ML estimates for materials that may not exist (not first-principles results).

With ML-DFT-r2SCAN, we obtain for HfPd4Pt3 [Immm] a R(633 nm) of 63.4 %. With ML-DFT-r2SCAN, we obtain for PdGaRhO6 [P42nm] an electron effective mass along [001] of 8.7 m_e. With ML-DFT-r2SCAN, we obtain for Sr2Ca2SbRhO10 [P2/c, no. 13] an electron polaron mass of 6.9 m_e. Calculations on Co3Ni3Se8 [R-3m, no. 166] with ML-DFT-r2SCAN yield a product of resistivity and mean free path of 23.9 ×10⁻¹⁶ Ω m². Calculations on Pd12Co2Cu2S7 [P-43m, no. 215] with ML-DFT-r2SCAN yield an unsigned degree of spin polarisation at E_F of 0.9 %. Calculations on ordered Rb0.5K0.5Cl [R-3m, no. 166] with ML-r2SCAN + spin-orbit coupling yield a SOC-induced conduction-band spin splitting of 0.0 meV. Calculations on Ga4Cr2InGe4 [C2/m] with ML-DFT-r2SCAN yield an ε″ (interband, 2 eV) of 34.3. With ML-DFT-r2SCAN, we obtain for Sn3Tc2Fe [Pmma, no. 51] a transverse acoustic velocity of 2.58 km s⁻¹.